Machine-learning estimates, not calculations

wurtzite GaN in P63mc, gallium vacancy next to a Cu_i interstitial | surrogate HSE06 | neutral-state association energy 5.36 eV
polar orthorhombic HfO2, As in interstitial configuration with charge +1 | ML-r2SCAN | kinetic barrier to long-range diffusion 1.2 eV
bulk 2H-WS2, Co at an interstitial site directly beside Mn occupying one W site | surrogate HSE06 | binding energy evaluated at mid-gap 0.57 eV
3C-SiC, first-neighbour pair formed by the Al-on-Si substitution and Se at a site normally held by C | ML-predicted HSE06 | binding energy with the Fermi level at the valence band's top 1.08 eV
bixbyite In2O3 in Ia-3, first-neighbour pair formed by Ga substituting for O and interstitial Li | estimated HSE06 | binding energy associated with Ga_O(+3) + Li_i(+1) → Ga_O–Li_i(+4) -0.71 eV
zinc-blende AlAs, mobile interstitial Ge, q = +1 | estimated r2SCAN | migration barrier 1.01 eV
SnO2 in P42/mnm, migration of interstitial gallium, rutile, charge +1 | estimated HSE06 | rate-limiting migration barrier 0.43 eV
alpha-quartz SiO2 in P3221, interstitial Na paired with an O interstitial | ML-predicted HSE06 | stabilization energy of the pair in Na_i(+1) + O_i(-2) → Na_i–O_i(-1) 2.9 eV